To the reader: each result here is what a machine-learned model estimates the named functional would give, not a calculation or measurement. Some random noise has been added.

At the ML-estimated HSE06 level, the E_bind for neutral pair from neutral constituents (> 0 is attractive) for N on O's site next to interstitial Hf in wurtzite BeO (P63mc) is about 8.1 eV.
We report the ML-estimated HSE06 complex binding energy (sum of the two neutral formation energies minus that of the neutral pair) for an adsorbed Hf atom adjacent to an added Sc atom on top of the layer in 1L-WSe2 as 3.01 eV.
What does ML-estimated HSE06 give for the binding energy (positive if they attract) (between neutral defects) of a nearest-neighbor As(Si)–Br(C) pair in 3C-silicon carbide? 0.4 eV.
For an oxygen–sodium defect pair (O_C–Na_i) in 3C-carborundum, the ML-estimated HSE06 binding energy (positive if they attract) (between neutral defects) is 2.30 eV.
Here the complex binding energy (positive = bound) for neutral defects for a nearest-neighbor $\mathrm{Sn_{Cu}}$–$\mathrm{Cl_{O}}$ pair in cuprite (Cu$_2$O) is given by ML-estimated HSE06 as about 0.7 eV.
ML-estimated HSE06 | a zirconium interstitial complexed with a chlorine-on-tellurium substitution (Zr_i–Cl_Te) in zinc-blende CdTe (F-43m) | pair binding energy (positive means attraction) for neutral pair from neutral constituents | about 0.86 eV
Based on ML-estimated HSE06, the pair binding energy (positive if bound) for neutral defects for the Zn–Ta complex (Zn_i–Ta_i) in cubic ZnSe is estimated at 1.2 eV.
Checked the ML-estimated HSE06 binding energy E_b for neutral pair from neutral constituents (positive means attraction) for a defect pair of Al incorporated on the In sublattice and Co in an interstitial position in monoclinic InGaZnO4 (IGZO) (P2/m, an ordered alloy) and got 0.9 eV.
Evaluating the binding energy (positive if they attract) (between neutral defects) for a vacancy of Sb next to interstitial Mo in zinc-blende GaSb (F-43m) with ML-estimated HSE06 gives 2.25 eV.
We report the ML-estimated HSE06 complex binding energy (> 0 is attractive) for neutral defects for the (V_C + Ca_Si) complex in 3C-silicon carbide as 4.40 eV.
If ML-estimated HSE06 is used for the S-As pair (S_P–As_Ga) in zinc-blende GaP, the resulting binding energy of the complex (neutral pair from neutral constituents, energy cost of separating the pair) is 0.8 eV.
For a magnesium atom occupying a zirconium lattice site neighboring a scandium atom occupying a zirconium lattice site in monoclinic zirconium oxide, the ML-estimated HSE06 pair binding energy (energy released on pairing) for neutral defects is -0.1 eV.
In the case of Y at the Si position paired with the O vacancy in zircon-type HfO4Si, the complex binding energy (energy released on pairing) for neutral pair from neutral constituents from ML-estimated HSE06 is 6.3 eV.
The ML-estimated HSE06 value of the binding energy (energy released when two neutral defects form a neutral pair) for a single C atom replacing Mo directly beside a single Pt adatom in 1L-MoS2 is 4.8 eV.
Result for the (N_{O}–C_{O}) defect complex in monoclinic hafnia, ML-estimated HSE06 level, binding energy Eb (energy cost of separating the pair) for neutral defects: 2.06 eV.
